Machine-learning estimates, not calculations

When the Cu_i-V_Si associate in α-quartz silica (space group P3221, no. 154) is calculated with ML-predicted HSE06 (remark: shallow levels aren't counted), the (-1/-2) double acceptor level above the valence band is 5.02 eV.